Estimated by a model fitted to DFT

GeTe(110) (Fm-3m) covered by Ba2MgWO6(100) (Fm-3m)
functional: ML-r2SCAN+rVV10
ideal work of separation: 0.76 J/m^2

Fm-3m Co(110) on Pbcn FeAl3Si2(110)
functional: ML-r2SCAN+rVV10
ideal work of separation: 3.91 J/m^2

P63/mmc Hf(0001) on I4/mcm Co2B(211)
functional: ML-r2SCAN+rVV10
ideal work of separation: 5.16 J/m^2

Pm-3m TbZn(111) on P63/mmc Cr2AlC(0001)
functional: ML-r2SCAN+rVV10
ideal work of separation: 3.67 J/m^2

Sm2O2Te(101) (I4/mmm) covered by CrO2(110) (P42/mnm)
functional: ML-r2SCAN+rVV10
remark: this method failed a lab check: work of separation
ideal work of separation: 1.52 J/m^2

Al(001) on Mo2B(101) (CuAl2 structure)
functional: ML-r2SCAN+rVV10
remark: this method has passed no lab check, and failed one on pairs that react
ideal work of separation: 4.1 J/m^2

Al6Ge5(10-11) (R-3c) covered by Ti(0001) (P63/mmc)
functional: ML-r2SCAN+rVV10
remark: this method failed a lab check: work of separation
ideal work of separation: 3.4 J/m^2

LaCuO3(11-20) (R-3c) covered by Co2FeAl(110) (Fm-3m)
functional: ML-r2SCAN+rVV10
ideal work of separation: 3.2 J/m^2

Cmcm YGe3(010) on Pm-3m VRh3(110)
functional: ML-r2SCAN+rVV10
ideal work of separation: 4.35 J/m^2

Nb3Sn(100) (Pm-3n) covered by TiB(101) (Pnma)
functional: ML-r2SCAN+rVV10
ideal work of separation: 4.21 J/m^2

Fm-3m Co2FeAl(110) on Fm-3m BaO(100)
functional: ML-r2SCAN+rVV10
remark: this method failed a lab check: work of separation
ideal work of separation: 0.73 J/m^2

SrZn2As2(10-11) (P-3m1) covered by KF(100) (Fm-3m)
functional: ML-r2SCAN+rVV10
ideal work of separation: 0.36 J/m^2

CaMg2N2(10-11) (P-3m1) covered by VB2(10-11) (P6/mmm)
functional: ML-r2SCAN+rVV10
remark: this method failed a lab check: work of separation
ideal work of separation: 1.05 J/m^2

R-3c Fe2O3(01-12) on Fm-3m Ar(110)
functional: ML-r2SCAN+rVV10
ideal work of separation: 0.22 J/m^2

WB2(0001) (P63/mmc) covered by Ni2Ge(001) (Pnma)
functional: ML-r2SCAN+rVV10
ideal work of separation: 4.98 J/m^2

CaTiO3(010) (Pnma) covered by TmOI(001) (P4/nmm)
functional: ML-r2SCAN+rVV10
ideal work of separation: 0.45 J/m^2

Hf2Te(001) (C2/m) covered by Pt2Si(101) (I4/mmm)
functional: ML-r2SCAN+rVV10
ideal work of separation: 1.99 J/m^2

P63/mmc Tc(10-10) on P6/mmm VB2(10-11)
functional: ML-r2SCAN+rVV10
ideal work of separation: 4.6 J/m^2

HgF2(111) (Fm-3m) covered by InGaO3(0001) (P63/mmc)
functional: ML-r2SCAN+rVV10
ideal work of separation: 1.38 J/m^2

Cs2TeBr6(100) (Fm-3m) covered by LiH(100) (Fm-3m)
functional: ML-r2SCAN+rVV10
ideal work of separation: 0.13 J/m^2

RbNdO2(0001) (R-3m) covered by Tm(10-11) (P63/mmc)
functional: ML-r2SCAN+rVV10
remark: this method failed a lab check: work of separation
ideal work of separation: 0.42 J/m^2

W5Si3(110) (I4/mcm) covered by Cu3Al(100) (Pmmn)
functional: ML-r2SCAN+rVV10
ideal work of separation: 3.6 J/m^2

Ca(111)–InTaO4(−111) interface
functional: ML-r2SCAN+rVV10
remark: this method failed a lab check: a work of adhesion's change between two substrates
ideal work of separation: 3.03 J/m^2

Fm-3m PtSn2(110) on Pm-3m YbHg(100)
functional: ML-r2SCAN+rVV10
ideal work of separation: 2.21 J/m^2